Machine-learning estimates for real and hypothetical materials (not simulated directly)

Task: estimate the ML-DFT-r2SCAN result for melt-quenched amorphous Ca0.9N0.1 (2.293 g/cm3) (remark: a learned potential made the glass).
Answer: ε(0) 14.0

Q: What does ML-DFT-r2SCAN give for amorphous Ta81Sr11Al8 oxide (remark: a learned potential made the glass)?
A: The ε(0) is 16.9.

Q: What does ML-DFT-r2SCAN give for amorphous Zr84Ge16 oxide (remark: a learned potential made the glass)?
A: The ε(0) is 20.8.

Q: What does ML-DFT-r2SCAN give for melt-quenched amorphous TaCaOxNy (Ta:Ca = 65:35, O:N = 63:37) (remark: a learned potential made the glass)?
A: The ε(0) is 19.0.

Task: estimate the ML-DFT-r2SCAN result for melt-quenched amorphous Ga0.92In0.08O1.5 (remark: a learned potential made the glass).
Answer: ε(0) 11.6

Task: estimate the ML-DFT-r2SCAN result for melt-quenched amorphous Si0.6Ba0.22P0.13Ge0.05O1.845 (remark: a learned potential made the glass).
Answer: ε(0) 6.60

Q: What does ML-DFT-r2SCAN give for melt-quenched amorphous Ge24Se63Si13 (remark: a learned potential made the glass)?
A: The ε(0) is 9.0.

Task: estimate the ML-DFT-r2SCAN result for melt-quenched amorphous Ti0.47Ge0.24Te0.16Si0.13O2 (remark: a learned potential made the glass).
Answer: ε(0) 14.2

Q: What does ML-DFT-r2SCAN give for melt-quenched amorphous LuTiOxNy (Lu:Ti = 54:46, O:N = 50:50) (remark: a learned potential made the glass)?
A: The ε(0) is 23.9.

Task: estimate the ML-DFT-r2SCAN result for melt-quenched amorphous Si0.71K0.19B0.1O1.665 (remark: a learned potential made the glass).
Answer: ε(0) 4.91

Task: estimate the ML-DFT-r2SCAN result for amorphous Ta53W47 oxide (remark: a learned potential made the glass).
Answer: ε(0) 15.0

Task: estimate the ML-DFT-r2SCAN result for melt-quenched amorphous Te0.54Hf0.34Ta0.12O2.06 (remark: a learned potential made the glass).
Answer: ε(0) 17.5

Task: estimate the ML-DFT-r2SCAN result for melt-quenched amorphous Si0.45Sr0.34Hf0.21O1.66 (remark: a learned potential made the glass).
Answer: ε(0) 9.8

Q: What does ML-DFT-r2SCAN give for melt-quenched amorphous Si0.42B0.25Li0.23Al0.1O1.48 (remark: a learned potential made the glass)?
A: The ε(0) is 5.01.

Task: estimate the ML-DFT-r2SCAN result for melt-quenched amorphous Ge0.43Te0.41Ti0.09Hf0.07O2 (remark: a learned potential made the glass).
Answer: ε(0) 13.2

Q: What does ML-DFT-r2SCAN give for amorphous S73Zr24Ge3 oxide (remark: a learned potential made the glass)?
A: The ε(0) is 7.9.

Q: What does ML-DFT-r2SCAN give for melt-quenched amorphous Ge0.6In0.34B0.06O1.8 (remark: a learned potential made the glass)?
A: The ε(0) is 10.0.

Q: What does ML-DFT-r2SCAN give for melt-quenched amorphous Al0.53Si0.32Zr0.15O1.735 (remark: a learned potential made the glass)?
A: The ε(0) is 8.3.

Task: estimate the ML-DFT-r2SCAN result for melt-quenched amorphous Mg0.48Ga0.47Sn0.05O1.285 (remark: a learned potential made the glass).
Answer: ε(0) 11.1

Q: What does ML-DFT-r2SCAN give for melt-quenched amorphous SiBOxNy (Si:B = 69:31, O:N = 74:26) (remark: a learned potential made the glass)?
A: The ε(0) is 4.48.

Task: estimate the ML-DFT-r2SCAN result for melt-quenched amorphous PYLaOxNy (P:Y:La = 57:31:12, O:N = 65:35) (remark: a learned potential made the glass).
Answer: ε(0) 12.4

Task: estimate the ML-DFT-r2SCAN result for melt-quenched amorphous La0.31Nb0.25Y0.24Al0.2O1.75 (remark: a learned potential made the glass).
Answer: ε(0) 20.1

Task: estimate the ML-DFT-r2SCAN result for melt-quenched amorphous SiBaZrBOxNy (Si:Ba:Zr:B = 60:26:8:6, O:N = 66:34) (remark: a learned potential made the glass).
Answer: ε(0) 9.9

Task: estimate the ML-DFT-r2SCAN result for melt-quenched amorphous Ga0.65Sn0.19Hf0.16O1.675 (remark: a learned potential made the glass).
Answer: ε(0) 13.3

Q: What does ML-DFT-r2SCAN give for melt-quenched amorphous Ga0.6Al0.25Mg0.15O1.425 (remark: a learned potential made the glass)?
A: The ε(0) is 10.4.

Q: What does ML-DFT-r2SCAN give for melt-quenched amorphous Ga25Ge6Sb3Se66 (remark: a learned potential made the glass)?
A: The ε(0) is 12.1.

Task: estimate the ML-DFT-r2SCAN result for amorphous Hf38La36Si26 oxide (remark: a learned potential made the glass).
Answer: ε(0) 16.6

Q: What does ML-DFT-r2SCAN give for melt-quenched amorphous As45C46N9 (2.800 g/cm3) (remark: a learned potential made the glass)?
A: The ε(0) is 14.3.

Task: estimate the ML-DFT-r2SCAN result for melt-quenched amorphous In0.96Hf0.04O1.52 (remark: a learned potential made the glass).
Answer: ε(0) 16.4

Q: What does ML-DFT-r2SCAN give for amorphous Si59Hf22Au19 oxide (remark: a learned potential made the glass)?
A: The ε(0) is 7.12.

Task: estimate the ML-DFT-r2SCAN result for melt-quenched amorphous Mg0.71Zn0.19Zr0.1O1.1 (remark: a learned potential made the glass).
Answer: ε(0) 12.2

Task: estimate the ML-DFT-r2SCAN result for amorphous Si96Zr4 oxynitride with 25% N (remark: a learned potential made the glass).
Answer: ε(0) 5.24